## Cu2VTe3 [C2/m]
ML-DFT-r2SCAN results
widest phononic band gap: 17 cm^-1

## LiBiOS [Pca2₁]
ML-r²SCAN+rVV10 results
effective electron mass in the c direction: 0.97 m_0

## VTcPdWS₆O₃ [Pc]
ML-r²SCAN+U results
magnon band width: 66 meV

## Cs2Rb4Ga3As6 [Immm]
ML-r²SCAN+rVV10 results
estimated band gap volume deformation potential: -0.43 eV

## Mn5VMo4 [P4/mmm]
ML-DFT-r2SCAN results
ω_p,min: 3.07 eV

## SrMn₄SnBi₅Sb [I-4m2]
ML-r²SCAN+rVV10 results
E(lowest non-FM order) − E(FM): -85 meV per magnetic atom

## La2RuPt7Sn [Amm2]
ML-DFT-r2SCAN results
bare Drude plasma energy: 3.07 eV

## LaMg₂TaN₄ [Pmn2₁]
ML-DFT-r2SCAN results
polaronic hole mass: 3.50 m_0

## amorphous Si₀.₁₄Sb₀.₀₆Te₀.₈
ML-r²SCAN+rVV10 results
remark: a learned potential made the glass
mean coordination: 2.4

## Y₅Al₃In₁₁Ni₃ [R3m]
ML-DFT-r2SCAN results
cohesive energy: 3.75 eV/atom

## CsEr₂Cu₃S₅ [Cmcm]
ML-DFT-r2SCAN results
remark: 4f levels left out
linear pressure coefficient of E_g: -30 meV/GPa

## MgI₂O₆(110) surface [Pbcn]
ML-DFT-r2SCAN results
estimated band gap at the surface: 3.55 eV